Y2OSe2 [Ibam]; ML-r²SCAN; hole mass: 0.54 m0
C₁₂H₁₂Cl₄N₂Pt [P1̄]; ML-r²SCAN+rVV10; hole mass: 8.7 m0
La₃NTe₃ [P2₁/c]; ML-r²SCAN+rVV10; hole mass: 0.77 m0
Ag₃S₃Y [Pm]; ML-r²SCAN; hole mass: 0.82 m0